Output of a DFT surrogate (not calculations)

Calculations on MoB2S4 in P3, no. 143 with ML-r2SCAN+rVV10 shifted to the HSE06 gap yield an ordinary index no at 589 nm (E ⊥ c) of 3.52.
With ML-r2SCAN shifted to the HSE06 gap, we obtain for Sn2(SO4)3 in R-3 an ordinary index no at 589 nm (E ⊥ c) of 1.73.
Calculations on BaAl2Te4 in R-3m, no. 166 with ML-r2SCAN+rVV10 shifted to the HSE06 gap yield an ordinary index no at 589 nm (E ⊥ c) of 2.81.
With ML-r2SCAN shifted to the HSE06 gap, we obtain for CdCu3O4 in P3m1 an ordinary index no at 589 nm (E ⊥ c) of 2.86.
With ML-r2SCAN shifted to the HSE06 gap, we obtain for NaF2 in I4/mmm an ordinary index no at 589 nm (E ⊥ c) of 1.41.
With ML-r2SCAN shifted to the HSE06 gap, we obtain for Sr2ZnGe2OS6 in P-421m, no. 113 an ordinary index no at 589 nm (E ⊥ c) of 2.19.
With ML-r2SCAN shifted to the HSE06 gap, we obtain for NaSrFe2O4 in I-4m2, no. 119 an ordinary index no at 589 nm (E ⊥ c) of 2.33.
With ML-r2SCAN shifted to the HSE06 gap, we obtain for Rb3VO3S in R3c, no. 161 an ordinary index no at 589 nm (E ⊥ c) of 1.84.
Calculations on Mg2LaCr3Se8 in R-3m, no. 166 with ML-r2SCAN shifted to the HSE06 gap yield an ordinary index no at 589 nm (E ⊥ c) of 3.30.
With ML-r2SCAN shifted to the HSE06 gap, we obtain for Ba3Al2Te6 in R3, no. 146 an ordinary index no at 589 nm (E ⊥ c) of 2.69.
Calculations on BiTiTaO6 in P42nm, no. 102 with ML-r2SCAN+U shifted to the HSE06 gap yield an ordinary index no at 589 nm (E ⊥ c) of 2.47.
Calculations on BaMg7Tl7F25 in R3c, no. 161 with ML-r2SCAN shifted to the HSE06 gap yield an ordinary index no at 589 nm (E ⊥ c) of 1.73.
Calculations on Pr2Fe2O3S2 in I4/mmm with ML-r2SCAN shifted to the HSE06 gap yield an ordinary index no at 589 nm (E ⊥ c) of 2.41.
Calculations on CsAg2AsSe4 in I-42m, no. 121 with ML-r2SCAN+rVV10 shifted to the HSE06 gap yield an ordinary index no at 589 nm (E ⊥ c) of 3.15.
Calculations on ScBiWO6 in P41212, no. 92 with ML-r2SCAN shifted to the HSE06 gap yield an ordinary index no at 589 nm (E ⊥ c) of 2.39.
Calculations on In2GaMoO6 in R3, no. 146 with ML-r2SCAN+U shifted to the HSE06 gap yield an ordinary index no at 589 nm (E ⊥ c) of 2.27.
Calculations on Ca2HfSnO6 in R3, no. 146 with ML-r2SCAN shifted to the HSE06 gap yield an ordinary index no at 589 nm (E ⊥ c) of 1.94.
With ML-r2SCAN+rVV10 shifted to the HSE06 gap, we obtain for Ag2CdSnBr6 in R3 an ordinary index no at 589 nm (E ⊥ c) of 2.34.
Calculations on La2BiOF in I-4m2, no. 119 with ML-r2SCAN shifted to the HSE06 gap yield an ordinary index no at 589 nm (E ⊥ c) of 3.43.
With ML-r2SCAN+rVV10 shifted to the HSE06 gap, we obtain for LaAgSeS in R-3m, no. 166 an ordinary index no at 589 nm (E ⊥ c) of 2.86.
With ML-r2SCAN shifted to the HSE06 gap + spin-orbit coupling, we obtain for beryllium selenide in R-3m, no. 166 an ordinary index no at 589 nm (E ⊥ c) of 2.37.
Calculations on Ba3OsO3 in P63/m, no. 176 with ML-r2SCAN shifted to the HSE06 gap yield an ordinary index no at 589 nm (E ⊥ c) of 2.39.
With ML-r2SCAN shifted to the HSE06 gap, we obtain for Ca2Ta3NbO12 in R3 an ordinary index no at 589 nm (E ⊥ c) of 2.16.
Calculations on CaMgVCl6 in P-31c, no. 163 with ML-r2SCAN+U shifted to the HSE06 gap yield an ordinary index no at 589 nm (E ⊥ c) of 1.74.